These calculated values have been blurred a little, so none is exact

approximate HSE06 gives a Si dopant on a Hf site next to an Al dopant on a Hf site in ordered Hf0.5Zr0.5O2 [Pc] (ordered alloy structure) (remark: some electrons of Al_Hf–Si_Hf(-3) may be the host's own; some electrons of Si_Hf(-2) may be the host's own) an E_bind (energy released on pairing) for Al_Hf^{-} + Si_Hf^{2-} ⇌ (Al_Hf-Si_Hf)^{3-} of 0.14 eV.